# A fitted model's guesses for known or invented materials (not first-principles results)

We ran ML-r2SCAN on the (210) facet of Re [Pm-3n, no. 223] and found that its work function is 4.78 eV.